Ba₃AlHfTaO₉ [P3c1, No. 158], (011̄2) surface plane by ML-r2SCAN => E_surf 1.17 J/m2
KZn₄P₃ [P4̄3m, No. 215], (100) surface plane by ML-r2SCAN => E_surf 0.49 J/m2
ordered InSb₀.₅As₁.₅ [Immm, No. 71], (011) surface plane by ML-LDA => E_surf 0.57 J/m2
Cd3TeSe2 [Cmc21], (310) surface by ML-r2SCAN+rVV10 => E_surf 0.41 J/m2
BaNd2ZnSe5 [I4/mcm], (111) surface by ML-r2SCAN+rVV10 => E_surf 0.71 J/m2
In₃FeNi₆BiSb₉ [Cmcm, No. 63], (010) surface plane by ML-r2SCAN+rVV10 => E_surf 0.74 J/m2
Cu2HgGaTe4 [P1], (011) surface by ML-r2SCAN+rVV10 => E_surf 0.46 J/m2
Be₃Cu₃P₄ [Pmm2, No. 25], (111) surface plane by ML-r2SCAN => E_surf 0.62 J/m2
Cs₂NaS [P6₃/mmc, No. 194], (101̄1) surface plane by ML-r2SCAN => E_surf 0.09 J/m2
Ga₆Hg₂Sb [Cmmm, No. 65], (010) surface plane by ML-r2SCAN => E_surf 0.28 J/m2
Zr₅Sn₄ [P6₃/mcm, No. 193], (303̄4) surface plane by ML-r2SCAN => E_surf 1.50 J/m2
Nd₂₈C₂O₄₁ [P1̄, No. 2], (011̄) surface plane by ML-r2SCAN => E_surf 0.88 J/m2